1. Ba5 C4(011̄5) surface in R3̄m: ML-r2SCAN meta-GGA workfunction 2.32 eV
2. amorphous In–Ge–Te–Se (10 at.% In, 52 at.% Ge, 17 at.% Te and 21 at.% Se): ML-r2SCAN+rVV10 (remark: a learned potential made the glass) formation energy -0.05 eV per atom
3. hexagonal ZnS(0001)A [4H polytype]/tetragonal CuGaS₂(101) interface: ML-r2SCAN+rVV10 (remark: this method failed a lab check) work of separation W_sep 1.11 J m⁻²
4. Sc16 Ta3 V1(101̄2) surface in P3̄m1: ML-r2SCAN meta-GGA workfunction 3.23 eV
5. niobium (Nb), Ag in dilute solid solution: ML-r2SCAN meta-GGA solution energy E_sol (elemental solute reference) 0.70 eV
6. O6 Pa1 Pu1 in I4/m, Pa_Pu + Pu_Pa antisite pair, charge: 0: ML-r2SCAN meta-GGA energy cost of swapping two nearby atoms 1.14 eV
7. PdRuCl6 in C2/m: ML-r2SCAN+rVV10 enthalpy of formation -0.72 eV per atom
8. TiPt₈/3C-SiC(100) Schottky contact: ML-r2SCAN meta-GGA specific interfacial energy 0.35 J m⁻²
9. B2 Co9 O50 Si16 Ti3 in Cm: ML-HSE06 hybrid DFT ε∞ 2.84
10. monolayer BiOBr on Cu(111): ML-r2SCAN+rVV10 work of adhesion W_adh for rigid separation 0.43 J m⁻²
11. amorphous silicon aluminum oxide (Al/(Si+Al) = 0.04): ML-r2SCAN meta-GGA (remark: a learned potential made the glass) estimated bandgap energy with band tails included 5.23 eV
12. Cu host with Tc solute at T = 450 K: ML-r2SCAN meta-GGA grain boundary segregation free energy -0.30 eV
13. VGe₂/Cd₂SeTe(110) Schottky contact: ML-r2SCAN meta-GGA specific interfacial energy 1.12 J m⁻²
14. Ga5 Mo2 Ru4 Yb1(102̄) surface in Pm: ML-DFT (PBEsol) surface energy 1.80 J m⁻²
15. O4 Sn2 Tm1 in P4₂/mmc: ML-r2SCAN meta-GGA (remark: 4f levels left out) estimated bandgap energy 0.19 eV
16. Ba12 Hf8 Li3 O44 W6 in Pnma: ML-r2SCAN meta-GGA Drude plasma energy ħΩ_p 1.18 eV